Estimates, from a fitted model

Columns: ML-estimated forbidden gap [eV]; ML-estimated Young's modulus [GPa]; ML-estimated static dielectric constant; ML-estimated formation enthalpy [eV/atom]
Y0.78Bi1.22S3 1.2, 62, 41, -1.09
FeZnMo2.55Te0.45O8 1.3, 106, 12, -1.83
Li2Ho0.16In1.84SiS6 3.5, 47.2, 9, -1.08
NdV2CuSiO4 1.0, 197, 16, -2.36
Y3Li0.95Rb0.05GeS7 2.8, 82, 15, -1.81
LuIn(FeO3)2 1.8, 199, 18, -2.31
BaSiHgPbSe6 1.9, 40.0, 22, -0.83
CsSbP0.7S1.3O8 4.3, 42.4, 11, -1.86
Gd(GaS2)3 2.8, 67, 13, -1.29
CsAgSiO3 3.6, 47.1, 7.9, -2.14
Li7BrN2 2.7, 77, 9, -0.72
SnZr(BS3)2 1.9, 55, 18, -0.88
Zn0.89Cr0.11O (P6_3mc, #186) 3.3, 117, 9, -1.85
Cs2NaBiI6 1.8, 17.8, 11, -1.14
ZnO0.8S0.2 2.9, 107, 9, -1.64
LiTaN2 1.9, 244, 80, -1.21
K3AlO3 (C2/m, #12) 4.5, 51, 8, -2.33
Ag0.4Li1.6In2GeS6 2.9, 44.8, 9, -0.84
Na0.08Pr2Sn1.92O7 4.5, 222, 17, -2.87
Mg0.03Cu0.97BiTeO 0.39, 54, 74, -0.64
RbNd4P3S2O18 6.5, 98, 10, -2.93
GaN0.8As0.2 1.9, 218, 11, -0.53
LaSbN2O 2.2, 130, 23, -1.29
Si0.3C0.7 3.0, 472, 8, -0.08